Estimated by a model fitted to DFT

1. β-Ga2O3 (C2/m), P on Ga's site next to interstitial Na: surrogate HSE06 binding energy (positive if they attract) (between neutral defects) 0.38 eV